Approximate values from a learned model for possibly hypothetical materials (not calculations):

[ML-r2SCAN] ZnPdAl₄Se₈ (Pccm): hole effective mass m_h* = 1.83 mₑ